## orthorhombic CuHgAlTe3(310) in C2221, no. 20
ML-r2SCAN results
γ_surf: 0.31 J/m²